Estimated by a model fitted to DFT

crystal	theory	remark	work of separation [J/m²]
Pm-3m Ni3Si(100) on Pm-3m MgAg(110)	surrogate r2SCAN+rVV10	-	3.2
Ca4As2O(001)/BaAu2P4(001) interface	surrogate r2SCAN+rVV10	-	1
K2Te(111)/Ba3Nb2O8(0001) interface	surrogate r2SCAN+rVV10	-	0.7
hexagonal NbN(10-10)/AlSb(110) interface	surrogate r2SCAN+rVV10	this method failed a lab check: work of separation	1.4
V3B2(201)/Sr2NBr(10-14) interface	surrogate r2SCAN+rVV10	this method failed a lab check: work of separation	1.4
Pm-3m AuZn(100) on I-42d ZnSnSb2(100)	surrogate r2SCAN+rVV10	this method failed a lab check: work of separation	1.2
Th2N2Te(102)/FeAs2(010) interface	surrogate r2SCAN+rVV10	-	0.8
Mo2N(001)/LiPb(10-11) interface	surrogate r2SCAN+rVV10	-	2
P-6m2 NbN(10-10) on P63/mmc Ti2AlN(0001)	surrogate r2SCAN+rVV10	-	5
CoB(210)/CaAg(001) interface	surrogate r2SCAN+rVV10	-	2.4
V2GaC(0001)/Na3P(10-10) interface	surrogate r2SCAN+rVV10	this method failed a lab check: work of separation	0.9
Pnma CoB(110) on C2/m Sb2AsS2(20-1)	surrogate r2SCAN+rVV10	this method failed a lab check: work of separation	1.5
Ce(111) bonded to orthorhombic perovskite-structured LaScO3(100)	surrogate r2SCAN+rVV10	this method failed a lab check: a work of adhesion's change between two substrates	1.7
Pm-3m NbIr3(111) on Pm-3m Ca3SnO(110)	surrogate r2SCAN+rVV10	this method failed a lab check: work of separation	2.1
Hf2Te(100)/Sr(0001) interface	surrogate r2SCAN+rVV10	-	1.2
Fm-3m Cs2GeF6(110) on Pnnm In4Te3(010)	surrogate r2SCAN+rVV10	-	0.2
BeS(110)/Sr4P2O(001) interface	surrogate r2SCAN+rVV10	-	1
P-3m1 CaI2(0001) on Cmc21 Ag5SbS4(010)	surrogate r2SCAN+rVV10	-	0.2
NdS(100)/Ni3Se2(10-11) interface	surrogate r2SCAN+rVV10	-	1.6
BeSe(100)/CaSO4(010) interface	surrogate r2SCAN+rVV10	-	0.6
Mo(110)/Ti3SiC2(10-12) interface	surrogate r2SCAN+rVV10	-	4.5
Ta2C(0001)/PdSi(011) interface	surrogate r2SCAN+rVV10	-	3.9
Ti5Al2C3(0001)/MnIr(110) interface	surrogate r2SCAN+rVV10	-	4.9
P21/m HfSe3(001) on Fm-3m Mg2Si(111)	surrogate r2SCAN+rVV10	-	0.8